A fitted model's guesses for possibly hypothetical materials

ML-DFT-HSE06 run on ZnBeSi₂N₄ (space group I-4, tetragonal), P_Si center (remark: further charges may be stable) finished: transition level above valence band (+1/0) = 4.71 eV